These calculated values have been blurred a little, so none is exact

Formula  Space group  System  Method  Remark  Result
o-HfO₂  Pca2₁  C–C defect pair (C_O–C_O)  approximate HSE06  a level of C_O–C_O may be missing  binding energy of the complex ((C_O–C_O)′′′′ formed from C_O′′ + C_O′′, isolated defects minus complex) -0.84 eV
wurtzite GaN  P63mc  P on N's site next to a vacancy of Ga  approximate HSE06  P_N–v_Ga can rearrange into a lower defect  binding energy of the complex ((P_N–V_Ga)′′ formed from P_N× + V_Ga′′, isolated defects minus complex) 2.14 eV